Compound	Symmetry	System	Functional	Remark	Result
Ba3ZnTiTeO9	No. 186	-	ML-HSE06	-	high-frequency dielectric constant 3.96
HfZr4C4	No. 194	-	ML-r2SCAN	-	bulk modulus B_0 192 GPa
film of Fm-3m Au (111) on Cc BiScO3 (010)	-	-	ML-r2SCAN+rVV10 with HSE06 band edges	this method failed a lab check	n-SBH 1.26 eV
MgRe2Ga	No. 194	(11-21) facet	ML-r2SCAN	-	WF 4.23 eV
bilayer PdBr2	-	-	ML-r2SCAN+rVV10	this method failed a lab check	work of adhesion 0.262 J m⁻²
LaNiPd2Au9	No. 12	v(La)^{×}, μ_La at the La-rich limit	ML-r2SCAN	-	E_f 4.76 eV
LaCoSb5Ir2	No. 8	-	ML-r2SCAN	-	enthalpy of formation -0.50 eV/atom
Ba3PoSe2	No. 164	-	ML-r2SCAN+rVV10	-	average LTC at 300 K excluding isotope scattering, from r2SCAN Boltzmann transport calculations 3.6 W/(m·K)
BaMg3(CO3)4	R32	Al on Mg's site, in the growth that favours it most	ML-r2SCAN with HSE06 band edges	further charges may be stable	defect formation enthalpy with the Fermi energy at midgap 0.90 eV
ordered Ti0.875Zr0.125S2	No. 2	-	ML-r2SCAN	-	m_h 0.59 m_e
F-43m ZnSe (110) on Fm-3m SrCl2 (111)	-	-	ML-r2SCAN+rVV10 with HSE06 band edges	-	valence-band edge of ZnSe above that of SrCl2 2.42 eV
alpha-SrGe(PO4)2	-	(311) facet, from the bulk band edges	ML-r2SCAN	-	ionization potential (IP) 8.48 eV
Zr4Nb4Ni7Sb8Pd	No. 51	-	ML-r2SCAN	-	Drude plasma energy ħΩ_p 1.73 eV
TiC/HfSiO4	-	-	ML-r2SCAN	a learned potential made the glass; this method failed a lab check	effective work function (EWF) 4.80 eV
AlN	No. 186	P(N)	ML-r2SCAN with HSE06 band edges	further charges may be stable	donor level (0/+1) above E_v 1.03 eV
Ag2MgSiSe4	No. 7	-	ML-r2SCAN+rVV10	-	effective mass of electrons 0.191 m_e